Machine-learning estimates, not calculations

monoclinic HfO2 [P21/c], N–N defect pair (N_i–N_O)
functional: surrogate DFT-HSE06
remark: shallow levels aren't counted
(6+/4+) defect level above the top of the valence band: 0.53 eV

monoclinic O2Zr [P21/c], Li–As defect pair (Li_i–As_O)
functional: estimated DFT-HSE06
remark: shallow levels aren't counted
(0/2−) defect level above the top of the valence band: 5.17 eV

C-type O3Y2, Sb–N defect pair (Sb_Y–N_O)
functional: ML-estimated DFT-HSE06
remark: shallow levels aren't counted
(+/−) defect level above the top of the valence band: 3.69 eV

h-BN [P63/mmc], Re–Ba defect pair (Re_B–Ba_B)
functional: ML-DFT-HSE06
remark: shallow levels aren't counted
(2+/+) defect level above the top of the valence band: 0.85 eV

GaInO4Zn [P2/m], Mg–La defect pair (Mg_Zn–La_Ga), compositionally ordered alloy
functional: surrogate DFT-HSE06
remark: shallow levels aren't counted
(+/0) defect level above the top of the valence band: 0.31 eV

ordered Hf0.5Zr0.5O2 [Pc], Co–vacancy defect pair (Co_i–V_Hf), compositionally ordered alloy
functional: surrogate DFT-HSE06
remark: shallow levels aren't counted
(−/2−) defect level above the top of the valence band: 2.32 eV

anatase (O2Ti), Te–Mn defect pair (Te_O–Mn_Ti)
functional: ML-predicted DFT-HSE06
remark: shallow levels aren't counted
(7+/6+) defect level above the top of the valence band: 1.06 eV

diamond-cubic Ge, Mn–Bi defect pair (Mn_Ge–Bi_Ge)
functional: estimated DFT-HSE06
remark: shallow levels aren't counted
(+/0) defect level above the top of the valence band: 0.25 eV

quartz (O2Si) [P3221], Fe–C defect pair (Fe_i–C_Si)
functional: ML-estimated DFT-HSE06
remark: shallow levels aren't counted
(2+/+) defect level above the top of the valence band: 2.12 eV

A-type La2O3, H–As defect pair (H_i–As_La)
functional: ML-DFT-HSE06
remark: shallow levels aren't counted
(3+/+) defect level above the top of the valence band: 2.44 eV

α-Al2O3 [R-3c], Ti–As defect pair (Ti_Al–As_O)
functional: ML-DFT-HSE06
remark: shallow levels aren't counted
(0/−) defect level above the top of the valence band: 5.16 eV

ceria (CeO2), Mn–La defect pair (Mn_i–La_Ce)
functional: ML-estimated DFT-HSE06
remark: shallow levels aren't counted
(−/2−) defect level above the top of the valence band: 3.46 eV